About these data: all values are estimated by a machine-learned model of the named method and are neither calculated nor measured. Some random noise has been added.

With exchange and correlation described by estimated HSE06, the pairing energy (isolated neutral defects minus neutral pair, positive if bound) for one Cr atom in an interstitial position adjacent to one P atom in place of a host O atom in SnO is about 0.3 eV.
In the case of the Ni interstitial next to the Hf-on-Ge substitution in germanium (remark: all defects neutral), the binding energy from estimated HSE06 is about 0.90 eV.
Note on one Mn atom in an interstitial position as a nearest neighbour of substitutional Y in silicon: binding energy (cost of moving the two defects far apart, all species neutral) with estimated HSE06 is about 2.1 eV.
What does estimated r2SCAN+rVV10 give for the relaxed film-substrate work of separation of Ru(0001) in contact with Ni2B(101) (CuAl2 structure) across an interface containing C at a coverage of 0.85 ML (remark: this method has passed no lab check, and failed one on pairs that react)? 4.08 J/m2.
If estimated r2SCAN is used for an interstitial H atom where Mg meets Si(110) (remark: an idealized interface), the resulting interface segregation energy (lowest-energy interface site minus semiconductor bulk site) is -1.46 eV.
For substitutional Te on the Si site at the interface between Sc3In and Si(110) (remark: an idealized interface), we find the estimated r2SCAN bulk-to-interface transfer energy (dopant energy at the best interface site minus that in the semiconductor) to be -2.0 eV.
If you need the solute segregation energy (energy with the dopant at its preferred interface site less that with it in the semiconductor) for the Lu/Si(001) heterointerface hosting an interstitial vanadium atom (remark: an idealized interface), estimated r2SCAN gives about -2.1 eV.
The short answer is that the estimated r2SCAN segregation energy per dopant atom for In at a site normally held by Si located at the Si(110)/Pd2Ga boundary (remark: an idealized interface) is -1.31 eV.
Estimated HSE06 puts the pair stabilization energy (energy saved by combining two neutral defects into a neutral complex) for the nearest-neighbour pair of the Hf_Ge substitutional defect and an interstitial Ag atom in germanium at 2.4 eV.
Modelling a defect pair in SiGe with a single La atom replacing Si next to Al occupying one Ge site with estimated HSE06, one finds that the pair stabilization energy (energy saved by combining two neutral defects into a neutral complex) is 1.3 eV.
Question: For Sb occupying one S site adjacent to one Ta atom in place of a host Zn atom in ZnS (F-43m), what is the pair dissociation energy (energy needed to split the neutral pair into isolated neutral defects) in estimated HSE06? Answer: 3.48 eV.
Evaluating the pair binding energy for Ta at an interstitial site and an extra Fe atom between lattice sites side by side in Ge (Fd-3m) (remark: all defects neutral) with estimated HSE06 gives 1.89 eV.
